# Learned estimates of DFT results for possibly hypothetical materials (not simulated directly)

According to ML-r2SCAN+rVV10, KNi(O2HS2)(CO)2 [P2_1/c, No. 14] has a hole mass of 4.4 m₀.
According to an ML model of a dielectric-dependent hybrid + spin-orbit coupling, the β-(Al0.75In0.25)2O3/β-(Al0.75Ga0.25)2O3 heterojunction, coherently strained to (010)-oriented β-Al0.5Ga1.5O3 (remark: this method failed a lab check) has a conduction band step from β-Al1.5In0.5O3 to β-Al1.5Ga0.5O3 of 0.75 eV.
According to ML-r2SCAN+rVV10, Si3Ir7O20 [R-3m, No. 166] has a shear modulus of elasticity of 86 GPa.
According to ML-r2SCAN+rVV10 with HSE06 band edges, a rhodium ditelluride contact to tin selenide monolayer (remark: this method failed a lab check) has an n-type barrier height of 1.31 eV.
At the ML-r2SCAN+rVV10 level, TiTc(110) on yttrium fluoride (010) (remark: this method failed a lab check) shows a work of separation of 0.77 J m⁻².
At the ML-r2SCAN with HSE06 band edges level, a Mo interstitial (Mo_i) in WMoO6 [R3m, No. 160] (under the most favorable growth conditions for the defect) (remark: further charges may be stable) shows a formation energy with the Fermi level at midgap of -1.83 eV.
According to ML-GGA-PBEsol, YMgV3Rh4 [C2/m, No. 12] has a bulk modulus B_0 of 167 GPa.
According to ML-r²SCAN, HfMnRuIr [F-43m, No. 216] has a formation enthalpy of -0.65 eV atom⁻¹.
According to ML-r2SCAN+rVV10 with HSE06 band edges, the magnesium tungstate (010)–CuPd(110) interface has an n-type barrier height of 1.14 eV.
According to ML-r²SCAN, amorphous Au73Zr27 oxide (remark: a learned potential made the glass) has a low-frequency dielectric constant of 17.1.
According to ML-HSE, FrLiF2 [C2/c] has an ε_inf of 2.24.
According to ML-r2SCAN+rVV10 with HSE06 band edges, a tin(100) contact to phosphorene monolayer (remark: this method failed a lab check) has an n-type barrier height of 0.45 eV.
At the ML-r2SCAN+rVV10 level, CaGe3S4 [P2_1, No. 4] shows a hole mass of 0.54 m₀.
At the ML-r2SCAN+rVV10 level, Cu2CdSiSe4(010) on BeO2H2(101) (remark: this method failed a lab check) shows a work of separation of 0.33 J m⁻².
At the ML-r²SCAN level, Ta3Fe on amorphous Al2O3 (remark: a learned potential made the glass) shows a rigid work of separation of 3.01 J m⁻².
According to ML-r2SCAN+rVV10, calcium fluoride (111) on tungsten diselenide (0001), lattice match 2 (remark: this method failed a lab check) has a work of separation of 0.25 J m⁻².